Estimated by a model fitted to DFT

crystal; theory; separation work [J/m²]
SiO2(101) [I-42d]/orthorhombic SrCaSi(100) junction; estimated r2SCAN+rVV10; 2.2
tetragonal ZrO2(101)/SiC(111)B [F-43m] junction; estimated r2SCAN+rVV10; 2.2